| formula | functional | remark | density [g/cm³] |
|---|---|---|---|
| a-As$_{29}$Ge$_{56}$Te$_{9}$S$_{6}$ | ML-r2SCAN+rVV10 | a learned potential made the glass | 5.06 |